Estimated by a model fitted to DFT

Q: What does surrogate HSE06 give for Ga on O's site next to interstitial Na in low quartz (SiO2)?
A: The binding energy (positive if they attract) (between neutral defects) is 4.8 eV.

Task: estimate the estimated HSE06 result for a vacancy of Sb next to interstitial Cu in zinc-blende GaSb (F-43m).
Answer: fixed-charge binding energy (q = -1) 1.14 eV

Task: estimate the estimated HSE06 result for the Pt_Ge substitutional defect in the first coordination shell of interstitial C in Ge-I.
Answer: pair binding energy (Pt_Ge(0) + C_i(0) → Pt_Ge–C_i(0)) 1.34 eV

Q: What does surrogate HSE06 give for the first-neighbour pair formed by the Cu_i defect and the Ta-on-Hf substitution in ferroelectric orthorhombic HfO2?
A: The binding energy (positive if they attract) (Ta_Hf(-3) + Cu_i(-1) → Ta_Hf–Cu_i(-4)) is 0.78 eV.

Q: What does estimated HSE06 give for a nearest-neighbor pair of a N atom at an interstitial site and substitutional Ta on the Zr sublattice in monoclinic ZrO2 (P21/c)?
A: The fixed-charge binding energy (q = +4) is -0.14 eV.

Q: What does ML-HSE06 give for Te on O's site next to a vacancy of O in α-Al2O3?
A: The binding energy (positive if they attract) (Te_O(0) + v_O(-2) → Te_O–v_O(-2)) is 1.9 eV.

Task: estimate the surrogate HSE06 result for a Ga_O substitution paired with In replacing a Sc atom in C-type Sc2O3.
Answer: binding energy when E_F lies at the conduction band's bottom 0.34 eV

Q: What does ML-estimated HSE06 give for a nearest-neighbor pair of a Fe_i interstitial and an O_P substitution in zinc-blende GaP (F-43m)?
A: The energy released by the reaction O_P(+1) + Fe_i(0) → O_P–Fe_i(+1) is 0.48 eV.

Task: estimate the ML-estimated HSE06 result for N at a site normally held by O in the first coordination shell of substitutional Sb on the Ga site in β-Ga2O3.
Answer: Fermi-level-dependent binding energy at the host's own trapped hole's level -2.76 eV

Task: estimate the ML-estimated HSE06 result for the nearest-neighbour configuration of the O_C substitutional defect and a single Ge atom replacing C in 4H-SiC.
Answer: binding energy in the neutral charge state 0.92 eV

Task: estimate the estimated HSE06 result for a F_O substitution beside Cl replacing an O atom in orthorhombic Si2N2O.
Answer: defect-pair binding energy for Cl_O(-1) + F_O(-1) → Cl_O–F_O(-2) -0.01 eV

Q: What does ML-HSE06 give for a Mn atom at an interstitial site beside Te replacing a Si atom in diamond cubic Si?
A: The fixed-charge binding energy (q = +2) is 0.26 eV.

Q: What does ML-predicted HSE06 give for a nearest-neighbor pair of sodium replacing a boron atom and calcium on the boron site in h-BN?
A: The charge-neutral pair binding energy is 2.57 eV.

Task: estimate the ML-predicted HSE06 result for the W_Be-Cr_i complex in bromellite (BeO).
Answer: binding energy associated with W_Be(+1) + Cr_i(+1) → W_Be–Cr_i(+2) 0.59 eV

Q: What does ML-estimated HSE06 give for Sc at a Ge site paired with interstitial Li in α-quartz GeO2 (P3121)?
A: The binding energy evaluated at the host's own trapped hole's level is -0.31 eV.

Task: estimate the estimated HSE06 result for Nb on Ga's site next to interstitial N in In0.5Ga0.5As, with In and Ga in alternate (001) planes (the real alloy is mostly random).
Answer: binding energy (positive if they attract) (between neutral defects) 0.8 eV